Surrogate-model predictions

Q: What does ML-predicted r2SCAN+rVV10 give for Li(110) on ZnO(11−20) (remark: this method failed a lab check: a work of adhesion's change between two substrates)?
A: The work of separation is 1.85 J/m².

Q: What does ML-predicted r2SCAN+rVV10 give for Ba(110) on Ni2B(112) (remark: this method has passed no lab check, and failed one on pairs that react)?
A: The work of separation is 2.51 J/m².

Task: estimate the ML-predicted r2SCAN+rVV10 result for Ir(111) (Fm-3m) on top of KTaO3(110) (Pm-3m) (remark: this method failed a lab check: work of separation).
Answer: work of separation 1.25 J/m²

Q: What does ML-predicted r2SCAN+rVV10 give for YF3(101) (Pnma) on top of Th3N4(0001) (R-3m)?
A: The work of separation is 1.22 J/m².